ML estimates for real and hypothetical materials (not first-principles results)

We ran ML-r²SCAN+D3 on glassy germanium-silicon-tellurium-selenium (17 at.% Ge, 41 at.% Si, 30 at.% Te and 12 at.% Se) (remark: a learned potential made the glass) and found that its predicted bandgap without tail states is 1.30 eV.

We ran ML-HSE on glassy La-Al-Si-Sc-O (cation ratio La:Al:Si:Sc = 67:19:9:5) (remark: a learned potential made the glass) and found that its predicted E_g including tail states is 5.09 eV.